Properties predicted by machine learning for known or invented materials (not simulated directly)

When the Cu(111)–AlF3(11−20) interface is calculated with ML-r²SCAN+rVV10 with HSE06 band edges, the electron barrier is 1.78 eV.
When the TiAl(101)–GaPO4(01−12) interface is calculated with ML-r²SCAN+rVV10 with HSE06 band edges, the electron barrier is 2.12 eV.
When the Ir(111)–corundum-structured Ga2O3(11−20) interface is calculated with ML-r²SCAN+rVV10 with HSE06 band edges, the electron barrier is 1.27 eV.
When the CuAu(101)–CaTiO3(100) interface is calculated with ML-r²SCAN+rVV10 with HSE06 band edges, the electron barrier is 0.39 eV.
When the Re(0001)–LiYF4(101) interface is calculated with ML-r²SCAN+rVV10 with HSE06 band edges, the electron barrier is 4.19 eV.
When the Au(111)–ThO2(110) interface is calculated with ML-r²SCAN+rVV10 with HSE06 band edges, the electron barrier is 4.31 eV.
When the Ag(001)–layered boron nitride-structured BN(0001) interface is calculated with ML-r²SCAN+rVV10 with HSE06 band edges, the electron barrier is 2.68 eV.
When TiAl(101) on YPO4(100) (zircon structure) is calculated with ML-r²SCAN+rVV10 with HSE06 band edges, the electron barrier is 3.06 eV.
When the V(110)–ZnF2(110) interface is calculated with ML-r²SCAN+rVV10 with HSE06 band edges, the electron barrier is 1.34 eV.
We ran ML-r²SCAN+rVV10 with HSE06 band edges on the Zn(0001)–BaO-terminated BaSnO3(001) interface and found that its electron barrier is -0.26 eV.
We ran ML-r²SCAN+rVV10 with HSE06 band edges on the Pt3Sn(111)–Ca-terminated CaSnO3(010) interface and found that its electron barrier is 1.09 eV.
When K(110) on B2O3(01−11) (trigonal boria structure) is calculated with ML-r²SCAN+rVV10 with HSE06 band edges, the electron barrier is 1.36 eV.